Estimates from a network trained on simulations (not simulated directly)

When amorphous Co49Fe36Nb15 is calculated with ML-r2SCAN meta-GGA (remark: a learned potential made the glass; the modulus is about 15% above a fully relaxed glass's), the modulus of elasticity in tension is 155 GPa.
We ran ML-r2SCAN+rVV10 on As₃₆Ge₈S₉Te₄₇ glass (remark: a learned potential made the glass) and found that its modulus of elasticity in tension is 19.8 GPa.